A fitted model's guesses for real and hypothetical materials:

a-Al48Si52 by ML-DFT-r2SCAN (remark: a learned potential made the glass) → formation energy E_f 0.1 eV atom⁻¹
a-Si43N24H20C13 (2.303 g/cc) by ML-r²SCAN+rVV10 (remark: a learned potential made the glass) → formation energy E_f -0.3 eV atom⁻¹
a-W56P31B13 by ML-DFT-r2SCAN (remark: a learned potential made the glass) → formation energy E_f 0.0 eV atom⁻¹
a-Hf0.54Sc0.46O0.867N0.602 by ML-r²SCAN+rVV10 (remark: a learned potential made the glass) → formation energy E_f -2.9 eV atom⁻¹
a-Si0.6Y0.3Mg0.1O0.57N0.787 by ML-r²SCAN+rVV10 (remark: a learned potential made the glass) → formation energy E_f -2.1 eV atom⁻¹
amorphous 94.2TiO2-5.8Al2O3 (mol%) by ML-r²SCAN+rVV10 (remark: a learned potential made the glass) → formation energy E_f -3.3 eV atom⁻¹
amorphous As12Si82Se6 by ML-r²SCAN+rVV10 (remark: a learned potential made the glass) → formation energy E_f 0.1 eV atom⁻¹
amorphous Fe76Co12Zr12 by ML-DFT-r2SCAN (remark: a learned potential made the glass) → formation energy E_f 0.1 eV atom⁻¹
amorphous Ge23Ga27Te50 by ML-r²SCAN+rVV10 (remark: a learned potential made the glass) → formation energy E_f -0.1 eV atom⁻¹
amorphous Fe72Ti28 alloy by ML-DFT-r2SCAN (remark: a learned potential made the glass) → formation energy E_f 0.0 eV atom⁻¹
amorphous 93.6SiO2-6.4Y2O3 (mol%) by ML-r²SCAN+rVV10 (remark: a learned potential made the glass) → formation energy E_f -3.1 eV atom⁻¹
amorphous Zn79Si21 oxynitride with 50% N by ML-r²SCAN+rVV10 (remark: a learned potential made the glass) → formation energy E_f -1.2 eV atom⁻¹
a-As40Se34Te18Si8 by ML-r²SCAN+rVV10 (remark: a learned potential made the glass) → formation energy E_f 0.0 eV atom⁻¹
a-TiO0.181N1.213 by ML-r²SCAN+rVV10 (remark: a learned potential made the glass) → formation energy E_f -1.9 eV atom⁻¹
amorphous Si69N31 at 1.759 g/cm³ by ML-r²SCAN+rVV10 (remark: a learned potential made the glass) → formation energy E_f -0.2 eV atom⁻¹
amorphous Fe76Si17Ta7 alloy by ML-DFT-r2SCAN (remark: a learned potential made the glass) → formation energy E_f 0.0 eV atom⁻¹
a-Sn9Se91 by ML-r²SCAN+rVV10 (remark: a learned potential made the glass) → formation energy E_f 0.0 eV atom⁻¹
amorphous 88.3SiO2-11.7Ta2O5 (mol%) by ML-r²SCAN+rVV10 (remark: a learned potential made the glass) → formation energy E_f -3.0 eV atom⁻¹
a-Sb52Ge12Se36 by ML-r²SCAN+rVV10 (remark: a learned potential made the glass) → formation energy E_f 0.0 eV atom⁻¹
a-Si0.65Ba0.19Al0.16O0.938N0.528 by ML-r²SCAN+rVV10 (remark: a learned potential made the glass) → formation energy E_f -2.4 eV atom⁻¹
amorphous Ta81Hf13Ga6 oxide by ML-r²SCAN+rVV10 (remark: a learned potential made the glass) → formation energy E_f -3.1 eV atom⁻¹
amorphous N94Al6 oxynitride with 9% N by ML-r²SCAN+rVV10 (remark: a learned potential made the glass) → formation energy E_f -1.1 eV atom⁻¹
amorphous 42ZrO2-40SiO2-18TiO2 (mol%) by ML-r²SCAN+rVV10 (remark: a learned potential made the glass) → formation energy E_f -3.3 eV atom⁻¹
a-Si0.7Ta0.3O0.7N0.967 by ML-r²SCAN+rVV10 (remark: a learned potential made the glass) → formation energy E_f -1.8 eV atom⁻¹
amorphous Ta71Zr17Si12 oxide by ML-r²SCAN+rVV10 (remark: a learned potential made the glass) → formation energy E_f -3.1 eV atom⁻¹
amorphous Fe24Nb51Co25 alloy by ML-DFT-r2SCAN (remark: a learned potential made the glass) → formation energy E_f 0.1 eV atom⁻¹
amorphous 56.2SnO2-18.4ZnO-17.3SiO2-8.1In2O3 (mol%) by ML-r²SCAN+rVV10 (remark: a learned potential made the glass) → formation energy E_f -1.9 eV atom⁻¹
amorphous 55Ta2O5-45TeO2 (mol%) by ML-r²SCAN+rVV10 (remark: a learned potential made the glass) → formation energy E_f -2.5 eV atom⁻¹
a-As15Li48Se37 by ML-r²SCAN+rVV10 (remark: a learned potential made the glass) → formation energy E_f -0.8 eV atom⁻¹
amorphous Fe53Mo20P27 alloy by ML-DFT-r2SCAN (remark: a learned potential made the glass) → formation energy E_f -0.1 eV atom⁻¹
amorphous 51.9TeO2-25.2Nb2O5-23Al2O3 (mol%) by ML-r²SCAN+rVV10 (remark: a learned potential made the glass) → formation energy E_f -2.3 eV atom⁻¹
a-Al45Zr31N24 (2.770 g/cc) by ML-r²SCAN+rVV10 (remark: a learned potential made the glass) → formation energy E_f -0.7 eV atom⁻¹